Estimated by a model fitted to DFT

{"compound": "monoclinic hafnium oxide", "system": "O–Mn complex (O(Hf)–Mnᵢ)", "method": "ML-HSE06", "remark": "shallow levels aren't counted", "(2+/+) charge transition level above the VBM [eV]": 2.24}
{"compound": "silicon carbide (SiC)", "space_group": "F4̄3m, no. 216", "system": "vacancy-mediated Mn diffusion on the Si sublattice, 3C, 3+ charge state", "method": "ML-estimated HSE06", "migration barrier [eV]": 6.18}